Surrogate-model predictions for known or invented materials

- Ir$_{2}$SSn [Fm$\bar{3}$m]: ML-r2SCAN R(633 nm) 47.6 %